Estimates, from a fitted model

# ML-estimated band gap [eV]; ML-estimated total thermal conductivity [W/(m K)]; ML-estimated polycrystalline bulk modulus [GPa]; ML-estimated mean atomic volume [Å³]; ML-estimated ΔH_f [eV/atom]
O5 Sc2 Zn2 = 4.47, 8.9, 161, 11.9, -2.97
Y0.4Ga0.6N = 3.22, 7.9, 152, 13.2, -1.14
Pd0.8Pt0.2S2 = 0.66, 31.8, 45.8, 18.5, -0.30
K2Hg3Sn2S7.98Se0.02 = 2.44, 0.59, 22.2, 27, -0.64
As2 Cs3 Gd1 = 1.24, 0.79, 16.4, 42, -0.82
Ba3Te1.8W0.2O9 = 3.68, 1.73, 79, 14.9, -2.34
Cu1 Li1 O4 Ta1 = 2.48, 3.22, 123, 10.5, -2.34
C2/c SrPbTi0.2Ge1.8O6 = 3.73, 1.24, 79, 14.6, -2.19
K2AgBiBr5.05I0.95 = 2.23, 0.307, 20.6, 35, -1.14
RbLa0.15B0.85O2 = 5.29, 1.24, 42.6, 16.4, -2.60
CsNa1.9Sr0.1Sb = 0.83, 0.63, 18.5, 34, -0.56
Sn2SbS1.7Se0.3I3 = 1.57, 0.486, 20.3, 33, -0.40
Dy2 Er3 Pr1 S9 = 2.15, 1.23, 80, 23, -2.33
As2 Ca1 O6 Ru1 Tb4 = 0.97, 1.78, 107, 16.1, -2.93
In1.6Al0.4HgSe4 = 1.60, 0.88, 36.1, 27, -0.61